Estimates from a network trained on simulations for materials that may not exist

cubic Li5O5Ta [#217] by ML-DFT-HSE06 => electronic permittivity 3.11